| formula | space group | theory | mean phonon frequency [cm^-1] |
|---|---|---|---|
| Sc3C4 | #128 | ML-r2SCAN | 439 |
| Al2CoNiS7 | P1 | ML-r2SCAN+rVV10 | 264 |